Machine-learning estimates, not calculations

At the surrogate r2SCAN level, the Fe interstitial in charge state +2 in anatase TiO2 shows a hopping barrier for long-range diffusion of 0.83 eV.
At the ML-HSE06 level, a complex of substitutional nitrogen on the oxygen sublattice and a Zn_La substitution in hexagonal La2O3 (P-3m1) shows a Fermi-level-dependent binding energy at mid-gap of 0.17 eV.
At the ML-HSE06 level, carbon at an oxygen site next to an extra, interstitial sodium atom in monoclinic HfO2 (P21/c) (remark: shallow levels aren't counted) shows a distance of the +5/+2 level below the conduction band of 3.07 eV.
According to surrogate HSE06, vacancy-mediated Ca_C (V_C partner) [+2] in SiC (F-43m) (3C) has a kinetic barrier to long-range diffusion of 5.04 eV.
According to ML-predicted HSE06, substitutional W on the Zr sublattice beside a P atom occupying a Zr site in baddeleyite (ZrO2) has a binding energy (positive if they attract) (P_Zr(+1) + W_Zr(+2) → P_Zr–W_Zr(+3)) of 0.46 eV.
According to surrogate HSE06, Be on Al's site next to interstitial N in α-Al2O3 has a binding energy when E_F lies at mid-gap of 0.15 eV.
According to surrogate HSE06, the F_N-Re_Ga pair in wurtzite GaN (P63mc) (remark: shallow levels aren't counted) has a transition level below conduction band (0/-1) of 0.12 eV.
According to ML-HSE06, a complex of F substituting for O and an extra, interstitial Li atom in monoclinic Ga2O3 has a pair binding energy for a Fermi level at mid-gap of -0.39 eV.
At the ML-HSE06 level, C on P's site next to Cd on Ga's site in zinc-blende GaP (F-43m) (remark: shallow levels aren't counted) shows a ε(0/-1) − E_V of 0.02 eV.
According to ML-estimated HSE06, the nearest-neighbour configuration of Ga at a site normally held by Si and interstitial H in alpha-quartz SiO2 (P3221) has a reaction energy gain for Ga_Si(-1) + H_i(+1) → Ga_Si–H_i(0) of 1.81 eV.
At the ML-HSE06 level, As on O's site next to a vacancy of O in Hf0.5Zr0.5O2 in hafnia's polar orthorhombic form, with Hf and Zr in alternate (001) planes (remark: shallow levels aren't counted) shows a +5/+3 charge-state transition energy above the VBM of 1.78 eV.
At the ML-estimated HSE06 level, the S_Ge substitutional defect and substitutional Lu on the Ge site on neighbouring sites in diamond-cubic Ge (Fd-3m) shows a binding energy of the pair in charge state +1 of 1.57 eV.
At the estimated HSE06 level, the Ga_O-Sc_Mg complex in rock-salt MgO (remark: shallow levels aren't counted) shows a position of the +2/+1 level above the VBM of 2.55 eV.
According to ML-estimated HSE06, a vacancy on the B sublattice adjacent to the Sb_B substitutional defect in h-BN (P63/mmc) (remark: shallow levels aren't counted) has a ε(0/-1) referenced to the valence band edge of 3.05 eV.
At the ML-HSE06 level, the first-neighbour pair formed by the Fe_i defect and the Si vacancy in silicon (remark: shallow levels aren't counted) shows a E_C − ε(0/-1) of 0.33 eV.
According to surrogate HSE06, a vacancy of S next to interstitial Cu in 2H-MoS2 (P63/mmc) (remark: shallow levels aren't counted) has a CBM-referenced depth of ε(+1/0) of 1.23 eV.
According to ML-estimated HSE06, S at a site normally held by O adjacent to interstitial Be in quartz-type GeO2 has a binding energy (positive if they attract) (Fermi level at the host's own trapped hole's level) of -2.7 eV.
At the estimated HSE06 level, Cl on As's site next to S on As's site in zinc-blende GaAs (F-43m) shows a neutral binding energy of 0.34 eV.
According to surrogate HSE06, Ti_int in charge state +1 in diamond has a hopping barrier for long-range diffusion of 1.82 eV.
At the ML-HSE06 level, the Ga_Cd-Si_Cd complex in zinc-blende CdTe (F-43m) shows a binding energy (positive if they attract) (Ga_Cd(+1) + Si_Cd(0) → Ga_Cd–Si_Cd(+1)) of 0.21 eV.
At the ML-predicted HSE06 level, O on In's site next to P on In's site in bixbyite In2O3 (Ia-3) shows a binding energy of the complex formed via O_In(-1) + P_In(+2) → O_In–P_In(+1) of 1.89 eV.
At the ML-predicted r2SCAN level, La migration by the interstitial mechanism in AlAs (F-43m) (zinc-blende, charge +3) shows an activation energy for migration of 1.47 eV.
At the ML-HSE06 level, the Ca_In-Mo_In complex in zinc-blende InP shows a binding energy with the Fermi level at the valence band's top of 0.82 eV.
At the ML-predicted HSE06 level, substitutional Re on the Al sublattice next to Sc at a La site in rhombohedral LaAlO3 (R-3c) (remark: shallow levels aren't counted) shows a transition level above valence band (+1/0) of 4.09 eV.
At the ML-HSE06 level, the B_Sn-Ta_Sn complex in rutile SnO2 (P42/mnm) shows a binding energy of the +1 complex of 0.36 eV.
At the ML-predicted r2SCAN level, interstitial As atoms in charge state +3 in ZnS (F-43m) (zinc-blende) shows a migration barrier of 1.21 eV.
At the ML-predicted HSE06 level, a complex of an arsenic atom occupying a nitrogen site and calcium substituting for aluminum in wurtzite AlN (P63mc) shows a binding energy (positive if they attract) (As_N(+3) + Ca_Al(+1) + h⁺ → As_N–Ca_Al(+5)) of 2.59 eV.
According to ML-estimated HSE06, one Se atom in place of a host As atom and one Be atom in place of a host Ga atom side by side in CuAu-type InGaAs2 (an ordered alloy) has a binding energy for Be_Ga(-1) + Se_As(+1) → Be_Ga–Se_As(0) of 0.4 eV.